Surrogate-model predictions

According to ML-r2SCAN+rVV10, a HfB2(11-20)/NbPd3(001) stack has a work of separation per unit area of 4.72 J/m2. According to ML-r2SCAN+rVV10, a Co2FeAl(111)/Rb2HgO2(001) stack (remark: this method failed a lab check: work of separation) has a work of separation per unit area of 0.24 J/m2. According to ML-r2SCAN+rVV10, Pnma Cr3C(010) on Pm-3m MgAg(111) has a work of separation per unit area of 3.17 J/m2. According to ML-r2SCAN+rVV10, a Ru(10-11)/Zn(0001) stack has a work of separation per unit area of 3.8 J/m2. At the ML-r2SCAN+rVV10 level, a NdTe(100)/LaSb(100) stack shows a work of separation per unit area of 1.41 J/m2. At the ML-r2SCAN+rVV10 level, a Sn(100)/TaB(010) stack shows a work of separation per unit area of 3.39 J/m2. At the ML-r2SCAN+rVV10 level, a Co2Si(100)/LiAlGe(110) stack (remark: this method failed a lab check: work of separation) shows a work of separation per unit area of 3 J/m2. According to ML-r2SCAN+rVV10, Ni(001) on BaO(110) (rock salt structure) (remark: this method failed a lab check: a work of adhesion's change between two substrates) has an interface separation energy of 1.44 J/m2. At the ML-r2SCAN+rVV10 level, a NbGa3(001)/LaTaO4(100) stack (remark: this method failed a lab check: work of separation) shows a work of separation per unit area of 1.03 J/m2. According to ML-r2SCAN+rVV10, La(111) on BeAl2O4(101) (olivine structure) (remark: this method failed a lab check: a work of adhesion's change between two substrates) has an interface separation energy of 1.76 J/m2. According to ML-r2SCAN+rVV10, a Ge(100)/SrZn2P2(10-11) stack has a work of separation per unit area of 0.9 J/m2. According to ML-r2SCAN+rVV10, CoAl(110) on ReB2(10−10) (rhenium diboride structure) (remark: this method has passed no lab check, and failed one on pairs that react) has an interface separation energy of 4.48 J/m2. According to ML-r2SCAN+rVV10, a Na(100)/c-BN(100) stack (remark: this method failed a lab check: work of separation) has a work of separation per unit area of 1.72 J/m2. At the ML-r2SCAN+rVV10 level, V(110) in contact with rock salt-structured LiF(001) (remark: this method failed a lab check: a work of adhesion's change between two substrates) shows an interface separation energy of 0.34 J/m2. At the ML-r2SCAN+rVV10 level, a Zr5Te4(100)/MgSc2S4(110) stack (remark: this method failed a lab check: work of separation) shows a work of separation per unit area of 0.72 J/m2. According to ML-r2SCAN+rVV10, a MgB4(100)/GeSe(100) stack has a work of separation per unit area of 0.56 J/m2. According to ML-r2SCAN+rVV10, P4/mmm FePd(001) on P4mm BaTiO3(100) (remark: this method failed a lab check: work of separation) has a work of separation per unit area of 2.65 J/m2. At the ML-r2SCAN+rVV10 level, a VB(111)/ThTe(100) stack shows a work of separation per unit area of 3.67 J/m2. According to ML-r2SCAN+rVV10, Os(0001) on Si-ended RuSi(111) (caesium chloride structure) (remark: this method has passed no lab check, and failed one on pairs that react) has an interface separation energy of 4.46 J/m2. At the ML-r2SCAN+rVV10 level, an Ag3Sn(100)/SrMg2N2(0001) stack (remark: this method failed a lab check: work of separation) shows a work of separation per unit area of 1.01 J/m2. At the ML-r2SCAN+rVV10 level, a ZrSi2(010)/Co2Si(001) stack shows a work of separation per unit area of 4.57 J/m2. At the ML-r2SCAN+rVV10 level, a SrBi2O4(100)/cubic CsPbBr3(110) stack shows a work of separation per unit area of 0.22 J/m2. According to ML-r2SCAN+rVV10, P63/mmc Ru(0001) on P63/m LaBr3(11-20) (remark: this method failed a lab check: work of separation) has a work of separation per unit area of 0.63 J/m2. At the ML-r2SCAN+rVV10 level, a Bi2MgO6(100)/Xe(100) stack shows a work of separation per unit area of 0.2 J/m2. According to ML-r2SCAN+rVV10, a PdAs2(110)/Na3OCl(110) stack (remark: this method failed a lab check: work of separation) has a work of separation per unit area of 0.96 J/m2. At the ML-r2SCAN+rVV10 level, a Nd(0001)/NbAs2(20-1) stack shows a work of separation per unit area of 2.93 J/m2. According to ML-r2SCAN+rVV10, a ZrSiS(001)/LaRu2(110) stack has a work of separation per unit area of 1.99 J/m2. According to ML-r2SCAN+rVV10, I4/m Ti4O5(100) on I4/mmm In(001) has a work of separation per unit area of 1.48 J/m2. According to ML-r2SCAN+rVV10, a RuB2(100)/TiRe(100) stack has a work of separation per unit area of 4.99 J/m2. At the ML-r2SCAN+rVV10 level, a Cu(100)/HfSi2(001) stack shows a work of separation per unit area of 2.99 J/m2. At the ML-r2SCAN+rVV10 level, a WSe2(0001)/MgPSe3(0001) stack shows a work of separation per unit area of 0.27 J/m2. At the ML-r2SCAN+rVV10 level, Im-3m W(111) on P21/c Ba2Bi2O5(10-1) (remark: this method failed a lab check: work of separation) shows a work of separation per unit area of 2.38 J/m2.